Surrogate-model predictions

crystal & method & remark & work of separation [J/m²] \\
\hline
Pm-3m HfRu(111) on R-3m RbDyO2(0001) & surrogate r2SCAN+rVV10 & this method failed a lab check: work of separation & 0.43 \\
F-43m LiAlSi(100) on Imma BaPbO3(100) & surrogate r2SCAN+rVV10 & - & 3.47 \\